Values estimated by a neural network for known or invented materials:

Fe2Ta2Sm2SrS11(110) surface (I4/mcm, no. 140) by ML-BEEF-vdW, on RPBE's structures → ΔE_ads of H* (DFT, BEEF-vdW) 0.02 eV